Estimated by a model fitted to DFT

face-centered cubic Pb(111)/cubic TiPtGe(100) interface by ML-estimated r²SCAN+rVV10 (remark: this method failed a lab check: work of separation) => work of separation 1.73 J/m²
orthorhombic OsAs2(101)/cubic SrS(100) interface by ML-estimated r²SCAN+rVV10 => work of separation 0.77 J/m²
anosovite-type Ta3N5(001)/antifluorite K2S(110) interface by ML-estimated r²SCAN+rVV10 => work of separation 1.28 J/m²
cubic ZrN(100)/orthorhombic V6Si5(010) interface by ML-estimated r²SCAN+rVV10 => work of separation 2.34 J/m²